Surrogate-model predictions

- P63/mmc Hf(0001) on R-3m B6O(0001): ML-r²SCAN+rVV10 (remark: this method failed a lab check: work of separation) work of separation 4.83 J/m²
- orthorhombic OsP₂ (101) with a perovskite Ti₃AlN (110) overlayer: ML-r²SCAN+rVV10 (remark: this method failed a lab check: work of separation) work of separation 4.76 J/m²
- rhombohedral KLaS₂ (101̄1) with a hexagonal CaAgAs (101̄0) overlayer: ML-r²SCAN+rVV10 work of separation 0.98 J/m²
- bcc Cs (110) with a hexagonal Dy (0001) overlayer: ML-r²SCAN+rVV10 work of separation 0.57 J/m²
- I4/mmm Ca2ZnN2(001) on Pm-3m ScF3(100): ML-r²SCAN+rVV10 work of separation 0.44 J/m²
- L12 VIr₃ (100) with a TiSi₂ (111) [Fddd] overlayer: ML-r²SCAN+rVV10 work of separation 4.68 J/m²
- defect chalcopyrite ZnIn₂Te₄ (100) with a marcasite-type NiSb₂ (101) overlayer: ML-r²SCAN+rVV10 (remark: this method failed a lab check: work of separation) work of separation 0.6 J/m²
- R-3m As(0001) on P213 RhSi(100): ML-r²SCAN+rVV10 work of separation 1.14 J/m²